Al₀.₁₈₇₅Ga₀.₈₁₂₅As₀.₂₅Sb₀.₇₅/Al₀.₅₆₂₅Ga₀.₄₃₇₅As₀.₆₂₅Sb₀.₃₇₅ interface (substrate: InP(001)) | ML-HSE06 + spin-orbit coupling (remark: this method failed a lab check) | conduction band discontinuity ΔE_c (positive if higher in Al₀.₅₆₂₅Ga₀.₄₃₇₅As₀.₆₂₅Sb₀.₃₇₅) 0.11 eV
cubic InP(111)A on a tetragonal Bi₂O₂Se(103) substrate | ML-r²SCAN+rVV10 with HSE06 band edges | valence band discontinuity ΔE_v (positive if higher in InP) 0.59 eV
Pt3Pb7 (Im-3m), Pb and Pt on each other's sites, charge: 0 | ML-DFT (r2SCAN) | defect formation energy E_form of a closely spaced antisite pair 2.09 eV
Pt(110)/ML SnSe₂ junction | ML-r²SCAN+rVV10 with HSE06 band edges (remark: this method failed a lab check) | electron injection barrier 0.12 eV
LaH₂/Si(111) interface | ML-r²SCAN with HSE06 band edges (remark: this method failed a lab check) | electron injection barrier 0.23 eV
RbYTe₂O₆ (P1̄, triclinic) | ML-DFT (r2SCAN) | incompressibility 29.4 GPa
ZnIn4P4S (R3m), Pt on In's site | an ML model of the study of a defect (r²SCAN+rVV10, against HSE06's band edges) (remark: further charges may be stable) | ΔH_f of the defect at E_F = E_VBM + E_g/2 in its most favorable growth limit 2.75 eV
amorphous tellurium tungsten oxide (W/(Te+W) = 0.26) | ML-r²SCAN+rVV10 (remark: a learned potential made the glass) | Young's modulus 47.3 GPa
GaBiTe (P-3m1) | ML-r²SCAN+rVV10 | incompressibility 24.7 GPa
In0.3125Al0.6875As0.1875P0.8125/AlAs0.9375Sb0.0625 on Ge(001) | ML-HSE06 + spin-orbit coupling (remark: this method failed a lab check) | conduction band discontinuity ΔE_c (positive if higher in AlAs₀.₉₃₇₅Sb₀.₀₆₂₅) 0.08 eV
Bi(0001)/ML h-BN junction | ML-r²SCAN+rVV10 with HSE06 band edges (remark: this method failed a lab check) | electron injection barrier 2.83 eV
Au₂YSiS₄ (C2, monoclinic) | ML-r²SCAN+rVV10 | estimated bandgap 1.17 eV
NbAl₃/diamond(110) interface | ML-r²SCAN with HSE06 band edges (remark: this method failed a lab check) | electron injection barrier 4.40 eV
Al₂SrC₂O₈ (P2₁/c, monoclinic), vanadium substituting for aluminum, in the growth that favours it most | ML-r²SCAN with HSE06 band edges (remark: further charges may be stable) | formation energy with the Fermi level at midgap 0.96 eV
Sc₂CsOTeSe (113) surface (P4mm, tetragonal) | ML-DFT (r2SCAN) | work function 2.58 eV
CaSbO₂Br (P2₁/m, monoclinic) | ML-G0W0 with spin-orbit coupling | estimated bandgap 4.97 eV
RaF₂ (Pnma, orthorhombic), V_F center | ML-r²SCAN with HSE06 band edges (remark: further charges may be stable) | transition level ε(0/1−) measured from the VBM 7.86 eV
SrB₂O₄ (0001) surface (R3̄, rhombohedral) | ML-r²SCAN+rVV10 | surface formation energy 0.49 J/m2
ZrHfCa₂O₆ (R3, rhombohedral) | ML-DFT (r2SCAN) | estimated bandgap 5.20 eV
PbAg₆O₅ (I4mm, tetragonal) | ML-DFT (r2SCAN) | incompressibility 86 GPa
2L-ZrNI | ML-r²SCAN+rVV10 (remark: this method failed a lab check) | work of separation 0.261 J/m2
cubic ThTe(110) covered by cubic Cu₃Au(100) | ML-r²SCAN+rVV10 (remark: this method failed a lab check) | work of separation 2.41 J/m2
InP₀.₄₃₇₅As₀.₅₆₂₅/Ge₀.₁₅₆₂₅Si₀.₈₄₃₇₅ interface (substrate: Si(001)) | ML-HSE06 + spin-orbit coupling (remark: this method failed a lab check) | conduction band discontinuity ΔE_c (positive if higher in Si₀.₈₄₃₇₅Ge₀.₁₅₆₂₅) 0.09 eV
Si₁₂P₁₆Pd₃Pt (I4̄2m, tetragonal) | ML-r²SCAN+rVV10 | E_form -0.25 eV per atom